crystal & symmetry & functional & remark & result \\
\hline
Zn(0001) deposited on Pd₂Si(0001) & - & ML-r²SCAN+rVV10 & this method failed a lab check & work of adhesion (capped at twice the metal surface energy) 1.1 J m⁻² \\
ZnCdAsCl & P2/m & ML-r²SCAN+rVV10 & - & m*_DOS,h 1.2 m_e \\